# Machine-learning estimates for known or invented materials

When ZnS0.75Te0.25/GaAs0.25P0.75 on GaAs(001) is calculated with ML-HSE06 + spin-orbit coupling (remark: this method failed a lab check), the valence band discontinuity ΔEv (positive if higher in ZnS0.75Te0.25) is -0.43 eV.

We ran ML-HSE06 + spin-orbit coupling on the interface of Ga0.5625In0.4375As with In0.125Al0.875As0.125Sb0.875, strained to InAs (001) (remark: this method failed a lab check) and found that its valence band discontinuity ΔEv (positive if higher in In0.4375Ga0.5625As) is -0.03 eV.

We ran ML-HSE06 + spin-orbit coupling on the interface of In0.375Ga0.625As0.8125P0.1875 with Ga0.625In0.375P, strained to GaAs (001) (remark: this method failed a lab check) and found that its valence band discontinuity ΔEv (positive if higher in In0.375Ga0.625As0.8125P0.1875) is 0.49 eV.

When Hg0.0625Zn0.625Cd0.3125S/Ge on Si0.25Ge0.75(001) is calculated with ML-HSE06 + spin-orbit coupling (remark: this method failed a lab check), the valence band discontinuity ΔEv (positive if higher in Hg0.0625Zn0.625Cd0.3125S) is -1.90 eV.

When Si0.0625Ge0.9375/In0.6875Al0.3125As0.25Sb0.75 on Ge(001) is calculated with ML-HSE06 + spin-orbit coupling (remark: this method failed a lab check), the valence band discontinuity ΔEv (positive if higher in Si0.0625Ge0.9375) is -0.43 eV.

When the interface of aluminum arsenide with In0.1875Al0.8125As0.625Sb0.375, strained to InP (001) is calculated with ML-HSE06 + spin-orbit coupling (remark: this method failed a lab check), the valence band discontinuity ΔEv (positive if higher in AlAs) is -0.43 eV.

We ran ML-HSE06 + spin-orbit coupling on CdS0.0625Se0.9375/ZnTe on InAs(001) (remark: this method failed a lab check) and found that its valence band discontinuity ΔEv (positive if higher in CdS0.0625Se0.9375) is -0.81 eV.

When AlAs0.5625P0.4375/In0.375Ga0.625P on In0.125Al0.875As(001) is calculated with ML-HSE06 + spin-orbit coupling (remark: this method failed a lab check), the valence band discontinuity ΔEv (positive if higher in AlAs0.5625P0.4375) is -0.27 eV.

We ran ML-HSE06 + spin-orbit coupling on In0.125Al0.3125Ga0.5625As0.375P0.625/AlAs0.875P0.125 on AlAs(001) (remark: this method failed a lab check) and found that its valence band discontinuity ΔEv (positive if higher in In0.125Al0.3125Ga0.5625As0.375P0.625) is 0.24 eV.

We ran ML-HSE06 + spin-orbit coupling on AlAs0.5P0.5/Al0.1875Ga0.8125P on AlAs0.5P0.5(001) (remark: this method failed a lab check) and found that its valence band discontinuity ΔEv (positive if higher in AlAs0.5P0.5) is -0.31 eV.

When Al0.375Ga0.625As/GaAs0.8125P0.0625Sb0.125 on In0.3125Al0.6875P(001) is calculated with ML-HSE06 + spin-orbit coupling (remark: this method failed a lab check), the valence band discontinuity ΔEv (positive if higher in Al0.375Ga0.625As) is -0.42 eV.

When In0.25Ga0.75N/In0.375Al0.1875Ga0.4375N on GaN(10−10) is calculated with ML-HSE06 + spin-orbit coupling (remark: this method failed a lab check), the valence band discontinuity ΔEv (positive if higher in In0.25Ga0.75N) is 0.04 eV.

When the interface of In0.5Al0.1875Ga0.3125As with Al0.125In0.875P, strained to AlP (110) is calculated with ML-HSE06 + spin-orbit coupling (remark: this method failed a lab check), the valence band discontinuity ΔEv (positive if higher in In0.5Al0.1875Ga0.3125As) is 0.49 eV.

We ran ML-HSE06 + spin-orbit coupling on the interface of GaSb0.875As0.125 with AlSb0.875As0.125, strained to GaAs (001) (remark: this method failed a lab check) and found that its valence band discontinuity ΔEv (positive if higher in GaAs0.125Sb0.875) is 0.47 eV.

We ran ML-HSE06 + spin-orbit coupling on In0.375Al0.625As0.9375Sb0.0625/Al0.5Ga0.5As0.875P0.125 on In0.4375Ga0.5625P(001) (remark: this method failed a lab check) and found that its valence band discontinuity ΔEv (positive if higher in In0.375Al0.625As0.9375Sb0.0625) is 0.30 eV.

We ran ML-HSE06 + spin-orbit coupling on the interface of Si0.5Ge0.4375Sn0.0625 with Ge0.03125Si0.96875, strained to Si0.75Ge0.25 (001) (remark: this method failed a lab check) and found that its valence band discontinuity ΔEv (positive if higher in Si0.5Ge0.4375Sn0.0625) is 0.54 eV.

When Al0.125Ga0.875P/In0.0625Al0.9375P on Al0.5Ga0.5P(110) is calculated with ML-HSE06 + spin-orbit coupling (remark: this method failed a lab check), the valence band discontinuity ΔEv (positive if higher in Al0.125Ga0.875P) is 0.43 eV.

We ran ML-HSE06 + spin-orbit coupling on the interface of indium phosphide with In0.9375Al0.0625As0.9375Sb0.0625, strained to GaSb (001) (remark: this method failed a lab check) and found that its valence band discontinuity ΔEv (positive if higher in InP) is -0.28 eV.

We ran ML-HSE06 + spin-orbit coupling on the interface of MgTe0.6875S0.3125 with gallium antimonide, strained to GaSb (001) (remark: this method failed a lab check) and found that its valence band discontinuity ΔEv (positive if higher in MgS0.3125Te0.6875) is -1.53 eV.

When Si0.1875Ge0.8125/In0.4375Ga0.5625P on Ge(001) is calculated with ML-HSE06 + spin-orbit coupling (remark: this method failed a lab check), the valence band discontinuity ΔEv (positive if higher in Si0.1875Ge0.8125) is 0.82 eV.

We ran ML-HSE06 + spin-orbit coupling on Ge0.9375Sn0.0625/Si0.75Ge0.125Sn0.125 on InP(001) (remark: this method failed a lab check) and found that its valence band discontinuity ΔEv (positive if higher in Ge0.9375Sn0.0625) is 0.39 eV.

We ran ML-HSE06 + spin-orbit coupling on the interface of indium arsenide with AlSb0.25As0.75, strained to InP (110) (remark: this method failed a lab check) and found that its valence band discontinuity ΔEv (positive if higher in InAs) is 0.34 eV.

We ran ML-HSE06 + spin-orbit coupling on the interface of Ga0.25In0.75As with GaSb0.6875As0.3125, strained to GaSb (001) (remark: this method failed a lab check) and found that its valence band discontinuity ΔEv (positive if higher in In0.75Ga0.25As) is -0.42 eV.

When the interface of gallium phosphide with Ga0.5Al0.5As, strained to GaAs (001) is calculated with ML-HSE06 + spin-orbit coupling (remark: this method failed a lab check), the valence band discontinuity ΔEv (positive if higher in GaP) is 0.01 eV.